Estimated by a model fitted to DFT

## CuAl(001)/Ni(100) stack
ML-estimated r²SCAN+rVV10 results
work of interfacial separation: 4 J/m2

## Na(100)/Pt$_{2}$Si$_{3}$(10$\bar{1}$0) stack
ML-estimated r²SCAN+rVV10 results
work of interfacial separation: 1.4 J/m2

## P-3m1 HfTe2(0001) on P-3m1 SiTe2(0001)
ML-estimated r²SCAN+rVV10 results
work of interfacial separation: 0.4 J/m2

## Im-3m Mo(100) on P63/mmc VP(10-10)
ML-estimated r²SCAN+rVV10 results
work of interfacial separation: 3.9 J/m2

## ZrNi$_{3}$(0001)/MgB$_{2}$(10$\bar{1}$1) stack
ML-estimated r²SCAN+rVV10 results
work of interfacial separation: 3.5 J/m2

## NaRhO$_{2}$(10$\bar{1}$4)/InAs(110) stack
ML-estimated r²SCAN+rVV10 results
work of interfacial separation: 1.2 J/m2

## Ti$_{3}$Al(0001)/Pd(100) stack
ML-estimated r²SCAN+rVV10 results
work of interfacial separation: 5.4 J/m2

## Im-3m K(100) on Fm-3m ErSb(100)
ML-estimated r²SCAN+rVV10 results
work of interfacial separation: 0.6 J/m2

## Co$_{2}$MnSi(110)/TiSi$_{2}$(111) (Fddd) stack
ML-estimated r²SCAN+rVV10 results
work of interfacial separation: 3.1 J/m2

## InGaAs$_{2}$(001) [zincblende (100)]/LiRhO$_{2}$(10$\bar{1}$4) stack
ML-estimated r²SCAN+rVV10 results
work of interfacial separation: 1.4 J/m2

## P43212 Cu2S(101) on P-3m1 CaMg2Sb2(0001)
ML-estimated r²SCAN+rVV10 results
work of interfacial separation: 0.7 J/m2

## Re(0001) in contact with SrMoO$_{3}$(110)
ML-estimated r²SCAN+rVV10 results
remark: this method has passed no lab check, and failed one on pairs that react
work of separation (WoS): 2.5 J/m2